Neural-network predictions for materials that may not exist (not first-principles results):

rhombohedral InCdAsS (R3m), Sc at the In position
functional: ML-r2SCAN+rVV10 with HSE06 band edges
remark: further charges may be stable
(0/-) thermodynamic transition level above the valence band edge: 1.4 eV

triclinic CuCr<sub>2</sub>Ca<sub>3</sub>K<sub>3</sub>H<sub>12</sub> (P1)
functional: ML-HSE06 hybrid DFT
ε<sub>∞</sub>: 4.0

monoclinic BaFe<sub>2</sub>P<sub>2</sub>O<sub>8</sub> (P2<sub>1</sub>/c)
functional: ML-HSE06 hybrid DFT
ε<sub>∞</sub>: 2.9

orthorhombic Ir<sub>3</sub>CsO<sub>6</sub> (Cmcm)
functional: ML-r2SCAN meta-GGA
formation energy: -1.0 eV per atom

Na2LaPuO6 (P21/c), (011) surface, from the bulk band edges
functional: ML-HSE06 hybrid DFT
ionization potential (IP): 5.9 eV

Cs2Ni2Si2O7 (P-31m), neutral O vacancy, O-rich
functional: ML-r2SCAN+U
formation enthalpy: 5.8 eV

junction between Cd<sub>0.9375</sub>Zn<sub>0.0625</sub>S and Sn<sub>0.125</sub>Si<sub>0.875</sub> (substrate: Si<sub>0.375</sub>Ge<sub>0.625</sub>(001))
functional: ML-HSE06 + SOC
remark: this method failed a lab check
CBO (Si<sub>0.875</sub>Sn<sub>0.125</sub> relative to Zn<sub>0.0625</sub>Cd<sub>0.9375</sub>S): 0.3 eV

amorphous Ge<sub>14</sub>Si<sub>17</sub>Sn<sub>6</sub>Te<sub>63</sub>
functional: ML-r2SCAN with HSE06's shift
remark: a learned potential made the glass; this method failed a lab check
estimated Tauc optical gap: 0.7 eV